Predictions of a model fitted to DFT for known or invented materials:

[ML-r²SCAN] BaPa₂₀In₃Ni₁₆ (P4/m): interband ε2 (0.5 eV) = 98
[ML-r2SCAN+rVV10 with HSE06 band edges] cadmium tin arsenide (I4̄2d), Sn-on-As antisite, optimal growth conditions for forming the defect (remark: further charges may be stable): formation energy with Fermi level at valence band top (charge 0) = 1.2 eV